Predictions of a model fitted to DFT for materials that may not exist.

Compound & Space group & Method & Result \\
\hline
CuCr2(P2O7)2 & P21/c, monoclinic & ML-r²SCAN+U and HSE06 & electronic contribution to the dielectric constant 2.98 \\
CuV2O4 & C2/c, monoclinic & ML-HSE06, on the structure from r²SCAN+U & optical dielectric constant ε_∞ calculated with HSE06 7.41 \\